Surrogate-model predictions

The N–Li complex (N$_{\mathrm{O}}$–Li$_{\mathrm{i}}$) in anatase TiO$_2$ was studied in surrogate HSE06 hybrid DFT, where its binding energy E$_b$ for N$_{\mathrm{O}}^{1-}$ + Li$_{\mathrm{i}}^{1+}$ ⇌ (N$_{\mathrm{O}}$-Li$_{\mathrm{i}}$)$^{0}$ (positive if bound) equals 0.09 eV.

Within ML-HSE06 hybrid DFT, the Al–Fe complex (Al$_{\mathrm{Zr}}$–Fe$_{\mathrm{i}}$) in monoclinic ZrO$_2$ (space group P2$_1$/c, monoclinic) is found to have a binding energy E$_b$ for Fermi level at the host's own trapped hole's level (positive if bound) of 0.8 eV.

Within ML-HSE06 hybrid DFT, Ag on Zr's site next to P on Si's site in ZrSiO4 (space group I41/amd) is found to have a binding energy E$_b$ for neutral pair from neutral constituents (positive if bound) of 5.87 eV.

Within estimated HSE06 hybrid DFT, the N–Ti complex (NSi–TiSi) in β-Si$_3$N$_4$ is found to have a binding energy E$_b$ for N$_{\mathrm{Si}}^{3-}$ + Ti$_{\mathrm{Si}}^{1-}$ ⇌ (N$_{\mathrm{Si}}$-Ti$_{\mathrm{Si}}$)$^{4-}$ (positive if bound) of -0.1 eV.

The Ge–Mn complex (GeAl–MnAl) in corundum (Al$_2$O$_3$) was studied in ML-HSE06 hybrid DFT (remark: shallow levels aren't counted), where its trap level E$_t$ − E$_v$ (0/2−) equals 6.06 eV.

The I–Sr complex (IO–SrLa) in A-type La$_2$O$_3$ was studied in ML-HSE06 hybrid DFT (remark: shallow levels aren't counted), where its trap level E$_t$ − E$_v$ (4+/2+) equals 0.56 eV.

The Fe–Mg complex (FeGa–MgGa) in ZB GaAs was studied in ML-HSE06 hybrid DFT (remark: shallow levels aren't counted), where its trap level E$_t$ − E$_v$ (0/1−) equals 0.15 eV.

Sn migration by the interstitial mechanism in SiC (space group F-43m) (3C, charge +1) was studied in ML-r2SCAN meta-GGA, where its migration barrier equals 3.31 eV.